Estimates, from a fitted model

ML-estimated refraction index:
Ti₀.₀₂H₁.₉₈ (P6₃/mmc) 1.2
Cs3CoBr4NO3 1.7
SrZrGe₂O₇ 1.8
Zn₃In₂Se₆ 2.6
Ga2H12O12Zn3 (Ia-3d) 1.6
Na₀.₁₈Li₀.₈₂F 1.4
Li₂SnC₃F₉ 1.4
KSF₇ 1.3
NaLuTe₂ 2.7
Zn₀.₉₇Cu₀.₀₁₄Fe₀.₀₁Ca₀.₀₀₆C₀.₉₆Si₀.₀₄O₃ (R-3c) 1.8
NiSiS₃ 2.7
BaFeH₂O₂F₃ 1.7
Ba11Hf6Ti2PdO29 2.1
Rb₂Mn₂Se₃O₁₂ 1.7
LiNO2 1.5
HClO₄ 1.5
CdSe₀.₆₈S₀.₃₂ 2.5
Zn(NH₃)₂I₂ 1.8
O₀.₄N₃.₆H₄ (Pmna) 1.6
Sn₂SO₄F₂ 1.8
Si₃Ni₂Pb₄SO₁₅ 2.0
Na₄Ga₃Ge₃ClO₁₂ 1.6
NdGaPbO₄ 2.2
LiAl₀.₃₁Bi₀.₆₉Te₂ 3.7